## Bi2NiSiS6 in Pnma, (010) surface, from the bulk band edges
ML-r2SCAN+rVV10 results
ionization potential: 5.9 eV

## magnesium telluride (MgTe) in P6₃/mmc, hexagonal, I-for-Te substitution
ML-DD-RSH-CAM results
remark: further charges may be stable
ε(1+/0) − Ev: 1.7 eV

## YDS (Y₂Si₂O₇) in P2₁/c, monoclinic, interstitial F
an ML model of the study of a defect (r2SCAN, against HSE06's band edges) results
remark: further charges may be stable
defect formation enthalpy at mid-gap EF under the growth conditions most favourable to the defect: 0.4 eV

## Nd₃Th₈ in R-3m, rhombohedral, (10-17) slab
ML-DFT (r2SCAN) results
Ead of H using r²SCAN: -0.9 eV

## Bi8CSn2 in Immm
ML-DFT (r2SCAN) results
B0: 36 GPa

## LaMgTe₂ in Amm2, orthorhombic
ML-HSE06 with spin-orbit coupling results
predicted E_gap: 0.0 eV

## Gd2VO5 in Cmc21, (100) surface
ML-r2SCAN+rVV10 results
surface energy σ: 1.1 J/m2

## germanium (Ge) in R-3m, rhombohedral, isolated Ni solute atom
ML-r2SCAN+rVV10 results
enthalpy of solution from the pure element: 0.8 eV

## amorphous Si52B27Zr21 oxide
ML-r2SCAN with HSE06's shift results
remark: a learned potential made the glass; this method failed a lab check
predicted E_Tauc: 6.0 eV

## Ba2YRu4Sc3 in P-4m2
ML-DFT (r2SCAN) results
plasma frequency: 2.8 eV

## Sb (0001) in contact with ZrO2-terminated BaZrO₃ (001) (cubic perovskite structure)
ML-r2SCAN+rVV10 results
remark: this method failed a lab check
interfacial cleavage energy: 0.4 J/m2

## BiAlO₃/CaSnO₃ heterostructure, strained to KNbO₃ (001)
an ML model of a dielectric-dependent hybrid with spin–orbit coupling results
remark: this method failed a lab check
Ev(first layer) - Ev(second layer): 1.3 eV